A fitted model's guesses:

ZrTiO4 (space group #8), Fe_{Zr} | ML-r2SCAN with HSE06 band edges (remark: further charges may be stable) | charge-state transition level (0/+1) referenced to the VBM: 1.25 eV
HgGa4Sb4Te (space group R3m), Si on Ga's site | ML-DD-RSH-CAM (remark: further charges may be stable) | charge-state transition level (0/+1) referenced to the VBM: 0.63 eV
ZnO (space group #186), Cl_{O} | ML-HSE06 (remark: further charges may be stable) | charge-state transition level (0/+1) referenced to the VBM: 2.48 eV
ZnSiO3 (space group #161), Zn_{i} | ML-r2SCAN with HSE06 band edges (remark: further charges may be stable) | charge-state transition level (0/+1) referenced to the VBM: 4.94 eV
Be2ZnTe3 (space group #9), Te_{Zn} | ML-HSE06 (remark: further charges may be stable) | charge-state transition level (0/+1) referenced to the VBM: 0.58 eV
MoBiN3 (space group #161), Mo_{N} | ML-HSE06 (remark: further charges may be stable) | charge-state transition level (0/+1) referenced to the VBM: 1.69 eV
P-MoCu2S4, Mg_{Cu} | ML-DD-RSH-CAM (remark: further charges may be stable) | charge-state transition level (0/+1) referenced to the VBM: 1.07 eV
Hf2N2S (space group P-3m1), Ir on S's site | ML-DD-RSH-CAM (remark: further charges may be stable) | charge-state transition level (0/+1) referenced to the VBM: 0.71 eV
InF3 (space group R-3c), interstitial H | ML-DD-RSH-CAM (remark: further charges may be stable) | charge-state transition level (0/+1) referenced to the VBM: 8.34 eV
Ag2TaO6As (space group #11), W_{Ta} | ML-DD-RSH-CAM (remark: further charges may be stable) | charge-state transition level (0/+1) referenced to the VBM: 2.99 eV
AlGaCdSe3S (space group #1), Cd_{Ga} | ML-r2SCAN with HSE06 band edges (remark: further charges may be stable) | charge-state transition level (0/+1) referenced to the VBM: 0.31 eV
As2O5 (space group #15), O_{i} | ML-r2SCAN with HSE06 band edges (remark: further charges may be stable) | charge-state transition level (0/+1) referenced to the VBM: 1.83 eV
triclinic Mg2B2O5, N_{O} | ML-r2SCAN with HSE06 band edges (remark: further charges may be stable) | charge-state transition level (0/+1) referenced to the VBM: 0.31 eV
GdCl3 (space group #176), Gd_{i} | ML-r2SCAN+rVV10 with HSE06 band edges (remark: further charges may be stable) | charge-state transition level (0/+1) referenced to the VBM: 5.03 eV
CdMgTe2 (space group #156), Al_{Mg} | ML-HSE06 (remark: further charges may be stable) | charge-state transition level (0/+1) referenced to the VBM: 2.20 eV
PbTiO3 (space group #87), Ho substitutional on Pb | ML-HSE06 (remark: further charges may be stable; 4f levels left out) | charge-state transition level (0/+1) referenced to the VBM: 3.29 eV